Machine-learning estimates, not calculations

diamond cubic Si, substitutional Ag on the Si sublattice next to a Pd atom occupying a Si site by surrogate HSE06 → reaction energy gain for Ag_Si(0) + Pd_Si(0) → Ag_Si–Pd_Si(0) 1.58 eV
4H-SiC, complex of Be replacing a Si atom and a Cr atom at an interstitial site by ML-predicted HSE06 (remark: shallow levels aren't counted) → (0/-1) level measured from the valence band maximum 2.14 eV
Hf0.5Zr0.5O2 in hafnia's polar orthorhombic form, with Hf and Zr in alternate (001) planes, La substituting for Hf next to substitutional Sc on the Hf site by ML-HSE06 → binding energy of the pair in charge state +2 1.01 eV
ZB GaAs, F interstitial paired with the vanadium interstitial by surrogate hybrid DFT (HSE06) → E_bind (energy cost of separating the pair) for neutral pair from neutral constituents 1.77 eV
wurtzite AlN (P63mc), nearest-neighbor pair of germanium in place of one aluminum atom and iron in place of one aluminum atom by ML-estimated HSE06 (remark: shallow levels aren't counted) → transition level above valence band (+1/0) 2.77 eV
orthorhombic Si2N2O, nearest-neighbor pair of a copper atom at an interstitial site and interstitial cobalt by surrogate HSE06 (remark: shallow levels aren't counted) → +3/+2 thermodynamic level (from VBM) 0.41 eV
β-Si3N4, complex of a vacancy left by a missing N atom and Ca occupying one Si site at nearest-neighbour separation by estimated HSE06 → binding energy (positive if they attract) (between neutral defects) 4.94 eV
diamond, one Ga atom in place of a host C atom paired with interstitial Ni at nearest-neighbour distance by ML-HSE06 (remark: shallow levels aren't counted) → ε(0/-1) − E_V 3.58 eV
2H-WS2, B_W-C_S complex by surrogate HSE06 (remark: shallow levels aren't counted) → ε(-2/-3) measured down from the conduction band edge 0.31 eV
cuprite Cu2O, 1NN complex of the Cu vacancy with substitutional Ge on the Cu site by ML-predicted HSE06 → defect-pair binding energy for Ge_Cu(+1) + v_Cu(-1) → Ge_Cu–v_Cu(0) 0.76 eV
rhombohedral LaAlO3 (R-3c), one Ta atom in place of a host Al atom as a nearest neighbour of the Cu-on-Al substitution by ML-HSE06 → binding energy (positive if they attract) (Cu_Al(-1) + Ta_Al(+2) → Cu_Al–Ta_Al(+1)) 0.52 eV
ZrSiO4 (I41/amd), interstitial As diffusion, zircon-type, charge 0 by estimated r2SCAN → energy barrier for diffusion (excluding formation) 0.54 eV